Estimates for ideal, clean interfaces

Formula; Functional; Remark; Work of separation [J/m²]
Ta(110) with a Ru7B3(11-20) overlayer; ML-predicted r2SCAN+rVV10; -; 6.25
AlGaAs2(001) [zincblende (100)] with a ZnSb(100) overlayer; ML-predicted r2SCAN+rVV10; -; 0.79
SiC(110) [F-43m] with a MgF2(100) overlayer; ML-predicted r2SCAN+rVV10; -; 0.98
AgScO2(01-12) with a KBr(100) overlayer; ML-predicted r2SCAN+rVV10; -; 0.44
Mo5Si3(101)–Tl(0001) interface; ML-predicted r2SCAN+rVV10; this method has passed no lab check, and failed one on pairs that react; 1.74
Li2O(111) with a Ge4As2Te7(0001) overlayer; ML-predicted r2SCAN+rVV10; -; 0.29
Th2N2Te(102) with a Ba2NF(10-14) overlayer; ML-predicted r2SCAN+rVV10; -; 1.23
La2O2Te(101) with an AuSn(10-10) overlayer; ML-predicted r2SCAN+rVV10; this method failed a lab check: work of separation; 0.78
Ba5Sb4(100) with a NaBr(100) overlayer; ML-predicted r2SCAN+rVV10; -; 0.35
Ba2ZnO3(001) with a BaSnO3(100) overlayer; ML-predicted r2SCAN+rVV10; -; 1.9
monoclinic BiVO4(010) with a Nb3Sn(100) overlayer; ML-predicted r2SCAN+rVV10; this method failed a lab check: work of separation; 2.67
CsN3(112) with a CaGa2As2(10-14) overlayer; ML-predicted r2SCAN+rVV10; -; 0.53
P6/mmm MgB2(10-10) on Pna21 MgSiN2(010); ML-predicted r2SCAN+rVV10; this method failed a lab check: work of separation; 2.35
MoSi2(101) with a ZrN(100) overlayer; ML-predicted r2SCAN+rVV10; -; 2.38
P63/mmc Pm(0001) on R-3m Ti8C5(01-12); ML-predicted r2SCAN+rVV10; -; 2.58
Pm-3m RuAl(111) on P42/mnm SnO2(100); ML-predicted r2SCAN+rVV10; this method failed a lab check: work of separation; 2.23